Compound, Method, Remark, Work per unit area to separate the interface into two free surfaces [J/m²]
Fm-3m SrCl2(111) on I41/amd HfSiO4(110), ML-r2SCAN+rVV10, this method failed a lab check, 0.62
PtTe2(0001) [P-3m1] on a RbBr(100) [Fm-3m] substrate, ML-r2SCAN+rVV10, this method failed a lab check, 0.22
Fe(100) [Im-3m] on a ZnCl2(110) [Pna21] substrate, ML-r2SCAN+rVV10, this method failed a lab check, 1.04
PtSn(10-11) [P63/mmc] on a RuSi(110) [P213] substrate, ML-r2SCAN+rVV10, this method failed a lab check, 3.05
Co2MnGe(110) [Fm-3m] on a Sb2AsS2(20-1) [C2/m] substrate, ML-r2SCAN+rVV10, this method failed a lab check, 1.35
BaS(100) [Fm-3m] on a CuBSe2(101) [I-42d] substrate, ML-r2SCAN+rVV10, this method failed a lab check, 0.70
"InGaP2(001) [P-4m2] [zincblende (100)] on a RuO2(110) [P42/mnm] substrate, lattice match 3", ML-r2SCAN+rVV10, this method failed a lab check, 1.64
P-4m2 Si3Ge(210) [diamond structure (310)] on Pmc21 ScAlN2(010) [wurtzite (10-10)], ML-r2SCAN+rVV10, this method failed a lab check, 2.26
CrSb(10-10) [P63/mmc] on a GaP(111)B [F-43m] substrate, ML-r2SCAN+rVV10, this method failed a lab check, 1.51
"SiGe(110) [F-43m] on a CuGaSe2(110) [I-42d] substrate, lattice match 2", ML-r2SCAN+rVV10, this method failed a lab check, 1.83
"TiO2(112) [I41/amd] on a NbO(110) [Pm-3m] substrate, lattice match 2", ML-r2SCAN+rVV10, this method failed a lab check, 1.94
"TaS2(0001) [P63/mmc] on a ZrGe2(010) [Cmcm] substrate, lattice match 2", ML-r2SCAN+rVV10, this method failed a lab check, 2.14